Predictions of a model fitted to DFT for possibly hypothetical materials (not simulated directly):

formula  symmetry  case  method  remark  result
GdO12Y7  I212121, no. 24  -  ML-DFT-HSE06  -  electronic permittivity 3.6
Si0.5Ge0.5/Si0.75Ge0.15625Sn0.09375 heterojunction on Ge(110)  -  -  ML-HSE06 with spin–orbit coupling  this method failed a lab check  hole barrier from the first layer into the second 0.1 eV
amorphous SiO2/HfO2 with an oxide layer of 75% Sr and 25% Ba  -  -  ML-DFT-r2SCAN  a learned potential made the glass; this method failed a lab check; the HfO2 is largely crystalline  threshold shift -1.23 V
melt-quenched amorphous Ta2O5–HfO2–Al2O3 (52.9 mol% Ta2O5, 34.7 mol% HfO2, 12.4 mol% Al2O3)  -  -  ML-r2SCAN+rVV10  a learned potential made the glass  Young's modulus 104 GPa
Nb4CrGe3  I4/mcm  -  ML-DFT-r2SCAN  -  bulk modulus 173 GPa
Ba2LiO12P3Zr  P63, no. 173  for T = 300 K  ML-r2SCAN+U  -  isotopically pure lattice thermal conductivity 1.3 W/(m K)
body-centered cubic Nb  -  dilute Ti impurity  ML-DFT-r2SCAN  -  heat of solution from its element 0.2 eV
As3B3CdSr2Te3  P-42m, no. 111  -  ML-DFT-r2SCAN  -  formation energy -0.5 eV per atom
K2B2S7  P-43m  (110) surface  ML-r2SCAN+rVV10  -  ionization energy 4.9 eV
Ru(0001)–single-layer SnSe2 interface  -  -  ML-r2SCAN+rVV10  -  unrelaxed work of separation 5.2 J/m²
AgF5Mg2  Cmcm, no. 63  -  ML-DFT-r2SCAN  -  static dielectric constant 5.8
NaBiTe2  Fd-3m  -  ML-DFT-r2SCAN  -  electron effective mass 0.23 electron masses
BaRhO3  C2/m  (100) surface  ML-RPBE  -  adsorption energy of O by RPBE 2.0 eV
MgV10Pd7  C2/m  (110) surface  an ML model of the study of adsorption in HSE06+D4 (starting from r2SCAN's structures)  -  adsorption energy of O by HSE06+D4 -2.5 eV
melt-quenched amorphous Se56La26P18  -  -  ML-r2SCAN with HSE06's shift  a learned potential made the glass; this method failed a lab check  predicted Tauc gap 2.2 eV
CaYTi2O8  C2  -  ML-r2SCAN+U  -  hole mass 4 m_e
β-Al1.5Ga0.5O3/β-Ga2O3 heterojunction on β-Ga2O3(−201)  -  -  an ML model of a dielectric-dependent hybrid with spin–orbit coupling  this method failed a lab check  hole barrier from the first layer into the second -0.3 eV
P4/nmm LaOBr(001) on Fdd2 Ba3P4(110)  -  -  ML-r2SCAN+rVV10  this method failed a lab check  work of separation 0.3 J/m²
Td-WTe2–single-layer ZrNCl interface  -  -  ML-r2SCAN+rVV10 with HSE06 band edges  this method failed a lab check  electron barrier 0.2 eV
In8La2Ru  P4/mmm, no. 123  -  ML-DFT-r2SCAN  -  bulk modulus 64 GPa
Al5GaZn7  Imm2, no. 44  -  ML-DFT-r2SCAN  -  plasma frequency 7.0 eV
CuHg2InS4  Pmn21  Li on Hg's site  ML-r2SCAN with HSE06 band edges  further charges may be stable  transition level above valence band (0/-1) 0.0 eV
F6MgSi  R-3, no. 148  -  ML-DFT-r2SCAN  without LO-TO splitting  highest zone-center phonon 734 cm⁻¹
Ac3Hf3N8Ta  R-3m, no. 166  -  ML-DFT-r2SCAN  -  predicted band gap 0.0 eV